{"formula": "Ba3Ga2Ge4", "sg": "Cmcm", "case": "(021) surface", "xc": "ML-r2SCAN", "surface energy [J/m2]": 0.59}